Machine-learning estimates, not calculations

compound & functional & remark & work of separation [J/m²] \\
\hline
Rb₂S₃(010) covered by BaHI(001) & ML-predicted r2SCAN+rVV10 & - & 0.26 \\
Bi₂MgO₆(100) covered by W₅Si₃(100) & ML-predicted r2SCAN+rVV10 & this method failed a lab check: work of separation & 4.91 \\